Estimates for ideal, clean interfaces

compound & theory & work of separation [J/m²] \\
\hline
film of monoclinic TaSb2(001) on rock-salt LaBi(100) & ML-r2SCAN+rVV10 & 1.53 \\
film of zircon-type ZrSiO4(100) on tetragonal Ba2ZnN2(110) & ML-r2SCAN+rVV10 & 0.75 \\